Machine-learning estimates

Ta(100)/LaCuO2(01-12) stack / ML-r2SCAN+rVV10 with HSE06 band edges (remark: this method failed a lab check) / φBn: 1.07 eV
Ni3Sn4(001)/RbLuS2(0001) stack / ML-r2SCAN+rVV10 with HSE06 band edges (remark: this method failed a lab check) / φBn: 3.02 eV
Fm-3m Rh(100) on R-3m RbTbS2(10-14), fit 2 / ML-r2SCAN+rVV10 with HSE06 band edges (remark: this method failed a lab check; 4f levels left out) / φBn: 0.87 eV
Pd4Se(100)/monoclinic ZrO2(110) stack / ML-r2SCAN+rVV10 with HSE06 band edges (remark: this method failed a lab check) / φBn: 2.31 eV
P21/c Pt5Se4(001) on Ia-3d Gd3In5O12(110) / ML-r2SCAN+rVV10 with HSE06 band edges (remark: this method failed a lab check; 4f levels left out) / φBn: 1.25 eV
Pd4Se(100)/BeP2(11-1) stack / ML-r2SCAN+rVV10 with HSE06 band edges (remark: this method failed a lab check) / φBn: 0.88 eV
Ba2Nb5O9(001)/BaTe2(112) stack / ML-r2SCAN+rVV10 with HSE06 band edges (remark: this method failed a lab check) / φBn: 0.61 eV
ScB2(11-20)/TlBiS2(10-14) stack / ML-r2SCAN+rVV10 with HSE06 band edges (remark: this method failed a lab check) / φBn: -0.36 eV